Machine-learning estimates, not calculations

crystal  space group  system  functional  remark  result
C  Fd-3m  Ge on C's site next to interstitial Li  ML-HSE06  shallow levels aren't counted  0/-1 ionization level above the VBM 4.25 eV
4H-SiC  P63mc  La atom occupying a C site paired with Sb in place of one C atom  estimated HSE06  shallow levels aren't counted  transition level above valence band (+3/+2) 0.47 eV
CuAu-I ordered InGaAs2  -  nearest-neighbour pair of an empty In lattice site and the Ba_In substitutional defect, an ordered alloy  surrogate HSE06  shallow levels aren't counted  transition level below conduction band (-1/-2) 0.14 eV
α-Al2O3  -  Mo_Al-Zr_Al complex  ML-estimated HSE06  -  complex binding energy with E_F at the conduction band's bottom 1.32 eV
bixbyite In2O3  -  one Co atom in an interstitial position and a single Cl atom replacing O side by side  ML-estimated HSE06  shallow levels aren't counted  ε(+3/+2) − E_V 1.52 eV
silicon  -  nearest-neighbour configuration of substitutional Zn on the Si site and an extra Cl atom between lattice sites  ML-predicted HSE06  -  pair binding energy for a Fermi level at the conduction band's bottom 1.44 eV
baddeleyite-type HfO2  -  H atom at an interstitial site beside a Br atom occupying an O site  estimated HSE06  shallow levels aren't counted  +4/+2 level below the conduction band minimum 5.14 eV
2H-WS2  P63/mmc  Br on S's site next to a vacancy of S  ML-predicted HSE06  -  E_B (neutral) 0.99 eV
anatase TiO2  -  vacancy on the O sublattice immediately neighbouring Ba on the Ti sublattice  ML-HSE06  -  neutral binding energy 5.13 eV
La2O3  -  diffusing Lu interstitials in charge state +3, hexagonal  surrogate r2SCAN  -  rate-limiting migration barrier 1.54 eV
bulk hexagonal BN  -  Cd_B-F_N complex  estimated HSE06  shallow levels aren't counted  ε(+1/0) above the valence band maximum 3.69 eV
HfSiO4  I41/amd  vacancy of O next to interstitial Na  surrogate HSE06  -  pair binding energy (v_O(0) + Na_i(+1) → v_O–Na_i(+1)) 0.88 eV
cubic Sc2O3  Ia-3  single Ti atom replacing Sc adjacent to one Fe atom in place of a host Sc atom  ML-HSE06  shallow levels aren't counted  +2/+1 ionization level above the VBM 0.81 eV
α-quartz SiO2  -  B occupying one Si site adjacent to I at a site normally held by O  surrogate HSE06  shallow levels aren't counted  transition level above valence band (0/-1) 7.47 eV
cubic ZnTe  -  F_Te substitution paired with an extra, interstitial lithium atom  ML-estimated HSE06  -  fixed-charge binding energy (q = +2) -0.07 eV
zinc-blende AlAs  F-43m  calcium at an aluminum site paired with a silicon atom occupying an aluminum site  estimated HSE06  -  binding energy for E_F pinned at the conduction band's bottom 0.47 eV
SnO2  -  diffusing Br interstitials with charge +1, rutile  ML-estimated r2SCAN  -  long-range migration barrier 0.52 eV
wurtzite GaN  P63mc  substitutional P on the Ga sublattice next to a Ga interstitial  surrogate HSE06  -  charge-neutral pair binding energy 2.38 eV
Hf0.5Zr0.5O2 in hafnia's polar orthorhombic form, with Hf and Zr in alternate (001) planes  -  As_O substitution paired with C in place of one Zr atom  estimated HSE06  -  binding energy at E_F = mid-gap 2.31 eV
rock-salt MgO  -  substitutional Ca on the Mg sublattice next to N replacing an O atom  ML-estimated HSE06  shallow levels aren't counted  (+1/0) level measured from the valence band maximum 1.11 eV
litharge-type SnO  -  interstitial Ti atom carrying total charge +2  ML-estimated r2SCAN  -  diffusion barrier 1.04 eV
germanium  -  As-on-Ge substitution adjacent to an interstitial Ni atom  ML-predicted HSE06  -  complex binding energy for total charge +1 -0.01 eV
Rh  Fm-3m  C hopping via vacancies, fcc, on Rh's site, paired with a vacancy of Rh  ML-estimated r2SCAN  -  hopping barrier for long-range diffusion 1.28 eV
rhombohedral LaAlO3  -  Cu_Al-Ga_Al pair  ML-estimated HSE06  shallow levels aren't counted  transition level for 0/-1 relative to the VBM 1.17 eV
monoclinic ZrO2  -  N_O substitutional defect in the first coordination shell of Mo at a site normally held by Zr  ML-estimated HSE06  -  binding energy (positive if they attract) (Mo_Zr(+2) + N_O(+2) → Mo_Zr–N_O(+4)) -0.56 eV
ZnS  F-43m  Si in interstitial configuration [+4], zinc-blende  ML-r2SCAN  -  kinetic barrier to long-range diffusion 2.08 eV
zinc-blende GaAs  F-43m  Fe on Ga's site next to Te on As's site  estimated HSE06  -  binding energy of the +1 complex 0.2 eV
wurtzite AlN  -  nearest-neighbor pair of substitutional O on the N sublattice and Mn replacing an Al atom  surrogate HSE06  shallow levels aren't counted  +1/0 charge-state transition energy above the VBM 1.54 eV
Co  -  Lu substituting Co and migrating via a Co vacancy, hcp  ML-r2SCAN  -  long-range migration barrier 1.21 eV
wurtzite ZnO  P63mc  C_Zn-Si_Zn pair  ML-estimated HSE06  -  binding energy (positive if they attract) (C_Zn(0) + Si_Zn(+2) + e⁻ → C_Zn–Si_Zn(+1)) 0.89 eV
ceria (CeO2)  Fm-3m  1NN complex of Sr on the Ce sublattice with the Zr-on-Ce substitution  surrogate HSE06  -  binding energy (positive if they attract) (between neutral defects) 0.68 eV
orthorhombic Si2N2O  -  single Se atom replacing N with Be at an interstitial site as its nearest neighbour  ML-estimated HSE06  shallow levels aren't counted  +3/+1 ionization level above the VBM 2.69 eV